formula, symmetry, case, theory, remark, result
ZrO2–CaCd interface, -, -, ML-DFT-r2SCAN, a learned potential made the glass; this method failed a lab check, "Φm,eff 3.5 eV"
BaRh2Si4S6, #61, -, ML-DFT-r2SCAN, -, shear modulus G 52 GPa
YSc5Al4(104) surface, #123, -, ML-DFT-r2SCAN, -, E_surf 1.3 J m⁻²
Li8MgCd3Cl16, #33, -, ML-r2SCAN+rVV10, -, hole effective mass 4 m_e
non-crystalline 57.1SiO2–26.4Al2O3–10Ta2O5–6.4Y2O3 (mol%), -, -, ML-DFT-HSE06, a learned potential made the glass, estimated E_gap (incl. tail states) 5.3 eV
GeTe3O8, Pm, -, ML-DFT-r2SCAN, -, "Tr(κL)/3 of the isotopically pure material at 300 K (BTE, r2SCAN functional) 2.4 W m-1 K-1"
tetragonal MoSi2(101) deposited on orthorhombic Cu3AsS4(010), -, -, ML-r2SCAN+rVV10, this method failed a lab check, interface separation energy 1.7 J m⁻²
Co2RhSi, #216, -, ML-DFT-r2SCAN, -, shear modulus G 76 GPa
PtInS, Pmn21, -, ML-DFT-r2SCAN, -, electron-phonon resistivity at 300 K 52 micro-ohm cm
non-crystalline Sb39S41Te20, -, -, ML-r2SCAN+rVV10, a learned potential made the glass, mass density 4.7 g cm⁻³
non-crystalline Ge65As14S21, -, -, an ML model of a learned potential, -, mass density 4.4 g cm⁻³
Tl2Cu(310) surface, #140, -, ML-DFT-r2SCAN, -, work function φ 3.7 eV
TbSc3Fe8P16, I-4m2, (100) surface, ML-DFT-PBEsol, -, E_surf 1.7 J m⁻²
a-SiO2/TaO_x/a-HfO2 (10.9×10¹⁴ Ta atoms/cm² in the interlayer), -, -, ML-DFT-r2SCAN, a learned potential made the glass; this method failed a lab check; the HfO2 is largely crystalline, gate threshold voltage shift -0.22 V
"InxGa1−xN (x = 0.375)/In0.1875Al0.3125Ga0.5N interface, (0001) orientation, at the in-plane lattice constant of GaN", -, -, ML-HSE06+SOC, this method failed a lab check, valence band offset ΔEv (positive if lower in In0.1875Al0.3125Ga0.5N) 0.4 eV
InPtGa, Imm2, -, ML-DFT-PBEsol, -, bulk modulus B 118 GPa
NaTl3Ag2Mg2Hg2S10, #21, "point defect V_Ag^×, Ag-rich conditions", ML-DFT-r2SCAN, -, defect formation energy 1.4 eV
InBi3P4, #215, point defect Mg_In, ML-DD-RSH-CAM, further charges may be stable, charge-state transition level (0/-1) referenced to the VBM 0.0 eV
Y2ScS6, #62, -, ML-vdW-DF3-opt2, -, heat of formation -1.8 eV atom⁻¹
SrSnO3/BaZr0.75Sn0.25O3 on SrGeO3(001), -, -, an ML model of a dielectric-dependent hybrid+SOC, this method failed a lab check, valence band offset ΔEv (positive if lower in BaZr0.75Sn0.25O3) -0.3 eV
TiCoSi, #62, -, ML-DFT-r2SCAN, -, direction-averaged coefficient of linear thermal expansion (CLTE) at 300 K 8 ppm/K
Fm-3m Ag(111) on C2/m Ba2Fe3O10(100), -, -, ML-r2SCAN+rVV10, this method failed a lab check, interface separation energy 1.2 J m⁻²
Ti4NRh3, #123, -, ML-DFT-r2SCAN, -, estimated electronic band gap 0.0 eV
tetragonal Nb5Se4(110)/orthorhombic GdGaO3(100) contact, -, -, ML-r2SCAN+rVV10 with HSE06 band edges, this method failed a lab check; 4f levels left out, φBn 1.8 eV